Machine-learning estimates, not calculations

F-43m InAs(100) deposited on Pnnm CaCl<sub>2</sub>(110)
functional: ML-estimated r2SCAN+rVV10
work of separation: 0.3 J/m²

Y(0001) on top of B-terminated MoB<sub>2</sub>(0001)
functional: ML-estimated r2SCAN+rVV10
remark: this method has passed no lab check, and failed one on pairs that react
work of separation: 4.48 J/m²

I-43d Y<sub>2</sub>C<sub>3</sub>(100) deposited on I4/mmm Ba<sub>3</sub>In<sub>2</sub>O<sub>6</sub>(001)
functional: ML-estimated r2SCAN+rVV10
remark: this method failed a lab check: work of separation
work of separation: 1.27 J/m²

Imma Ca<sub>3</sub>GeO(110) deposited on R-3 MgPSe<sub>3</sub>(0001)
functional: ML-estimated r2SCAN+rVV10
work of separation: 0.95 J/m²

Cc Cu<sub>2</sub>SiS<sub>3</sub>(010) deposited on R-3m NaInSe<sub>2</sub>(10-11)
functional: ML-estimated r2SCAN+rVV10
work of separation: 0.34 J/m²

Pm-3n Nb<sub>3</sub>Sn(111) deposited on Im-3m Li(111)
functional: ML-estimated r2SCAN+rVV10
work of separation: 1.96 J/m²

Pm-3m BaZrO<sub>3</sub>(100) deposited on Pnma YF<sub>3</sub>(010)
functional: ML-estimated r2SCAN+rVV10
work of separation: 0.66 J/m²

Fm-3m Au(100) deposited on P6<sub>3</sub>/mmc Hf(0001)
functional: ML-estimated r2SCAN+rVV10
work of separation: 4.4 J/m²